Estimated by a model fitted to DFT

[ML-HSE] diamond cubic Si (Fd-3m), Cl on Si's site next to interstitial Co: pair binding energy for Cl(Si)^{0} + Co(i)^{0} → (Cl(Si)-Co(i))^{0} (energy cost of separating the pair) = 1.33 eV
[ML-HSE] HfO2 (Pca21), Ti on Hf's site next to interstitial Ni: pair binding energy for neutral defects (energy cost of separating the pair) = 0.6 eV